Machine-learning estimates, not calculations

compound & theory & remark & work of separation [J/m²] \\
\hline
P63/mmc Cd(0001) on P2/c ScTaO4(010) & ML-estimated r²SCAN+rVV10 & this method failed a lab check: work of separation & 0.52 \\
P63/mmc Co(0001) on Fm-3m NaI(100) & ML-estimated r²SCAN+rVV10 & this method failed a lab check: work of separation & 0.57 \\
Fm-3m CsF(110) on P3121 GeO2(10-11) & ML-estimated r²SCAN+rVV10 & - & 0.44 \\
Ti$_4$O$_5$ (001) grown on HfC (100) & ML-estimated r²SCAN+rVV10 & - & 2.26 \\
B (01$\bar{1}$2) grown on BaTe (100) & ML-estimated r²SCAN+rVV10 & - & 1.18 \\
TiAl$_3$ (001) grown on SrRuO$_3$ (010) & ML-estimated r²SCAN+rVV10 & - & 5.04 \\
ZrSi$_2$ (010) grown on MgTe$_2$ (100) & ML-estimated r²SCAN+rVV10 & this method failed a lab check: work of separation & 2.08 \\
WSi$_2$ (001) grown on Ti$_2$GaN (0001) & ML-estimated r²SCAN+rVV10 & - & 4.77 \\
Fm-3m CoSi2(110) on F-43m GaSb(110) & ML-estimated r²SCAN+rVV10 & this method failed a lab check: work of separation & 1.49 \\
ZrSi (001) grown on AgCu$_2$PS$_4$ (010) & ML-estimated r²SCAN+rVV10 & this method failed a lab check: work of separation & 1.5 \\
P63/mmc TiSe(10-10) on F-43m CdTe(110) & ML-estimated r²SCAN+rVV10 & this method failed a lab check: work of separation & 0.75 \\
Hf$_5$Al$_3$N (10$\bar{1}$1) grown on Ta$_2$Si (101) & ML-estimated r²SCAN+rVV10 & - & 4.15 \\